Surrogate-model predictions

sinoite (Si2N2O), magnesium–nitrogen defect pair (Mg_Si–N_i) / ML-estimated HSE06 / association energy (Fermi energy at the valence band edge, positive if bound): 2.08 eV
alpha-quartz SiO2, boron–copper defect pair (B_Si–Cu_i) / estimated HSE06 / association energy (Fermi energy at the valence band edge, positive if bound): 0.88 eV
β-Si3N4 (P6_3/m), tellurium–oxygen defect pair (Te_N–O_i) / ML-estimated HSE06 / association energy ((Te_N–O_i)^{×} from Te_N^{•} + O_i′, positive if bound): 2.01 eV
hexagonal GeO2, titanium–titanium defect pair (TiGe–TiGe) / estimated HSE06 (remark: shallow levels aren't counted) / (+/0) level relative to the valence band maximum: 0.6 eV
4H-SiC (P6_3mc), oxygen–chromium defect pair (O_Si–Cr_i) / surrogate HSE06 (remark: shallow levels aren't counted) / (+/0) level relative to the valence band maximum: 1.72 eV
theta-Al2O3, sodium–copper defect pair (Na_Al–Cu_i) / surrogate HSE06 / association energy (Fermi energy at mid-gap, positive if bound): 1.63 eV
monoclinic HfO2 (P2_1/c), nitrogen–vacancy defect pair (NO–VO) / ML-estimated HSE06 (remark: shallow levels aren't counted) / (+/0) level relative to the valence band maximum: 4.04 eV
diamond cubic Si (Fd-3m), Pd on Si's site next to S on Si's site / estimated HSE06 (remark: shallow levels aren't counted) / (2+/+) level relative to the valence band maximum: 0.24 eV